RbLiSe2O7 (P-1) | ML-r2SCAN meta-GGA | m$_h$ 15 m_0